{"compound": "Fm-3m SrO (100) grown on R-3m KPrS2 (0001)", "method": "ML-r²SCAN+rVV10", "remark": "this method failed a lab check", "interface separation energy [J/m²]": 0.32}
{"compound": "Pnma K2SO4(001) on I-42d CdSnAs2(100), fit 2", "method": "ML-r²SCAN+rVV10", "remark": "this method failed a lab check", "interface separation energy [J/m²]": 0.29}
{"compound": "Pmc21 AlGaN2(010) [wurtzite (10-10)] on Pmmn Na3Al(100)", "method": "ML-r²SCAN+rVV10", "remark": "this method failed a lab check", "interface separation energy [J/m²]": 1.35}
{"compound": "P-3m1 CaCd2P2 (0001) grown on P63/mmc BaAgP (11-20), lattice match 3", "method": "ML-r²SCAN+rVV10", "remark": "this method failed a lab check", "interface separation energy [J/m²]": 1.01}
{"compound": "I4/mmm Gd2BiO2 (103) grown on Im-3m Sc (110), lattice match 2", "method": "ML-r²SCAN+rVV10", "remark": "this method failed a lab check", "interface separation energy [J/m²]": 2.05}
{"compound": "Pm-3m NbRh3 (111) grown on Fd-3m LaRu2 (111)", "method": "ML-r²SCAN+rVV10", "remark": "this method failed a lab check", "interface separation energy [J/m²]": 3.33}
{"compound": "P21/m MoTe2(001) on P-3m1 CaMg2As2(0001)", "method": "ML-r²SCAN+rVV10", "remark": "this method failed a lab check", "interface separation energy [J/m²]": 0.48}
{"compound": "Fm-3m BaTe (100) grown on Pmc21 ScAlN2 (100) [wurtzite (11-20)]", "method": "ML-r²SCAN+rVV10", "remark": "this method failed a lab check", "interface separation energy [J/m²]": 0.78}
{"compound": "Pm-3m SrHg(100) on Pnma Sb2S3(100)", "method": "ML-r²SCAN+rVV10", "remark": "this method failed a lab check", "interface separation energy [J/m²]": 1.77}
{"compound": "I41/amd LuPO4(110) on Pm-3m LaAlO3(110)", "method": "ML-r²SCAN+rVV10", "remark": "this method failed a lab check", "interface separation energy [J/m²]": 1.88}
{"compound": "Pm-3m KMgF3 (110) grown on I-42d CuPN2 (101)", "method": "ML-r²SCAN+rVV10", "remark": "this method failed a lab check", "interface separation energy [J/m²]": 0.89}
{"compound": "I4/mmm TiGa3 (001) grown on I4/mcm Cr5B3 (101), lattice match 2", "method": "ML-r²SCAN+rVV10", "remark": "this method failed a lab check", "interface separation energy [J/m²]": 4.35}
{"compound": "I-42m Cu2ZnGeSe4 (001) grown on P31c Si3N4 (10-10)", "method": "ML-r²SCAN+rVV10", "remark": "this method failed a lab check", "interface separation energy [J/m²]": 1.24}
{"compound": "F-43m SiC(100) on I4/mmm La2BiO2(103)", "method": "ML-r²SCAN+rVV10", "remark": "this method failed a lab check", "interface separation energy [J/m²]": 2.51}
{"compound": "Pnma Zr3N4 (100) grown on Pm-3m LaAlO3 (100)", "method": "ML-r²SCAN+rVV10", "remark": "this method failed a lab check", "interface separation energy [J/m²]": 2.49}
{"compound": "Pm-3n Nb3Te (110) grown on P63/mmc BaAgSb (10-12)", "method": "ML-r²SCAN+rVV10", "remark": "this method failed a lab check", "interface separation energy [J/m²]": 2.17}
{"compound": "Fm-3m Ca(100) on P63/mmc Ru(10-10)", "method": "ML-r²SCAN+rVV10", "remark": "this method failed a lab check", "interface separation energy [J/m²]": 2.70}
{"compound": "Im-3m K (110) grown on Fm-3m GeTe (100)", "method": "ML-r²SCAN+rVV10", "remark": "this method failed a lab check", "interface separation energy [J/m²]": 0.69}
{"compound": "P4/mmm TiAlN2 (001) [rock salt (100)] grown on Pbcn MgNb2O6 (110)", "method": "ML-r²SCAN+rVV10", "remark": "this method failed a lab check", "interface separation energy [J/m²]": 1.86}
{"compound": "P-3m1 La2O2Se (0001) grown on Pnma PbS (001)", "method": "ML-r²SCAN+rVV10", "remark": "this method failed a lab check", "interface separation energy [J/m²]": 0.54}
{"compound": "Pbam Y4C5(100) on I4/mmm Ba2ZnN2(001)", "method": "ML-r²SCAN+rVV10", "remark": "this method failed a lab check", "interface separation energy [J/m²]": 1.12}
{"compound": "Pm-3m TlBr (110) grown on F-43m SiC (110)", "method": "ML-r²SCAN+rVV10", "remark": "this method failed a lab check", "interface separation energy [J/m²]": 1.05}
{"compound": "Fm-3m HfN (100) grown on Fm-3m MgS (100)", "method": "ML-r²SCAN+rVV10", "remark": "this method failed a lab check", "interface separation energy [J/m²]": 0.86}
{"compound": "Imm2 SrSi6N8 (100) grown on P21/c ZnAs2 (010)", "method": "ML-r²SCAN+rVV10", "remark": "this method failed a lab check", "interface separation energy [J/m²]": 1.23}
{"compound": "Cmcm ZrSi2 (010) grown on R-3m As (0001), lattice match 2", "method": "ML-r²SCAN+rVV10", "remark": "this method failed a lab check", "interface separation energy [J/m²]": 1.66}
{"compound": "Fm-3m PbS(100) on Ccce AuSn4(001)", "method": "ML-r²SCAN+rVV10", "remark": "this method failed a lab check", "interface separation energy [J/m²]": 0.60}
{"compound": "Cmce Ga (100) grown on Pbcn Nb2C (010)", "method": "ML-r²SCAN+rVV10", "remark": "this method failed a lab check", "interface separation energy [J/m²]": 3.41}
{"compound": "I41/a SrWO4(101) on C2/c BiVO4(110)", "method": "ML-r²SCAN+rVV10", "remark": "this method failed a lab check", "interface separation energy [J/m²]": 0.95}
{"compound": "P42/mnm RuO2 (100) grown on I-42d ZnSiAs2 (110)", "method": "ML-r²SCAN+rVV10", "remark": "this method failed a lab check", "interface separation energy [J/m²]": 1.74}
{"compound": "I41/amd Mo2N(001) on Fd-3m ZnGa2O4(100)", "method": "ML-r²SCAN+rVV10", "remark": "this method failed a lab check", "interface separation energy [J/m²]": 2.60}
{"compound": "P21/c Co2Al9(001) on Fm-3m Na2Se(111)", "method": "ML-r²SCAN+rVV10", "remark": "this method failed a lab check", "interface separation energy [J/m²]": 0.65}
{"compound": "R-3c Al6Ge5 (10-11) grown on R-3c Fe2O3 (01-12)", "method": "ML-r²SCAN+rVV10", "remark": "this method failed a lab check", "interface separation energy [J/m²]": 2.22}